Machine-learning estimates, not calculations

With surrogate DFT-r2SCAN, we obtain for Se hopping between interstitial positions in α-quartz GeO2 (P3_121, No. 152) (charge state -2) a migration barrier of 0.56 eV.
Calculations on S hopping between interstitial positions in zinc-blende GaAs (F-43m, No. 216) (charge state +1) with surrogate DFT-HSE06 yield a migration barrier of 1.2 eV.
With ML-DFT-HSE06, we obtain for Ta hopping between interstitial positions in zinc-blende GaP (F-43m, No. 216) (charge state +1) a migration barrier of 1.5 eV.
With ML-predicted DFT-r2SCAN, we obtain for vacancy-assisted diffusion of substitutional P on Zn sites in zinc-blende ZnSe (F-43m, No. 216) (charge state +1) a migration barrier of 2.24 eV.
Calculations on Sn migration by the vacancy mechanism in SiC (P63mc) (4H, on Si's site, paired with a vacancy of Si, charge +2) with ML-estimated DFT-r2SCAN yield a migration barrier of 6.66 eV.
Calculations on vacancy-assisted diffusion of substitutional C on O sites in bixbyite Sc2O3 (Ia-3, No. 206) (charge state -2) with surrogate DFT-HSE06 yield a migration barrier of 3.09 eV.
With estimated DFT-r2SCAN, we obtain for N migration by the interstitial mechanism in YOF (R-3m) (rhombohedral, charge -1) a migration barrier of 1.49 eV.
With surrogate DFT-r2SCAN, we obtain for Be hopping between interstitial positions in hexagonal BN (P6_3/mmc, No. 194) (charge state 0) a migration barrier of 0.26 eV.
With ML-predicted DFT-r2SCAN, we obtain for P migration by the vacancy mechanism in HfO2 (Pca21) (polar orthorhombic, on O's site, paired with a vacancy of O, charge +1) a migration barrier of 1.72 eV.
With surrogate DFT-r2SCAN, we obtain for Fe migration by the interstitial mechanism in ZrO2 (P21/c) (monoclinic, charge +2) a migration barrier of 3.24 eV.
With ML-DFT-r2SCAN, we obtain for Li migration by the vacancy mechanism in CoSi2 (Fm-3m) (fluorite-type, on Co's site, paired with a vacancy of Co) a migration barrier of 2.61 eV.
With ML-predicted DFT-HSE06, we obtain for vacancy-assisted diffusion of substitutional P on N sites in β-Si3N4 (P6_3/m, No. 176) (charge state -1) a migration barrier of 5.12 eV.
Calculations on Ag migration by the vacancy mechanism in ZrN (Fm-3m) (rock-salt, on Zr's site, paired with a vacancy of Zr) with surrogate DFT-r2SCAN yield a migration barrier of 3.35 eV.